Q: What does ML-r²SCAN+rVV10 give for Ba2CaS3 (space group P-3m1, no. 164)?
A: The Debye temperature of the mean phonon frequency is 294 K.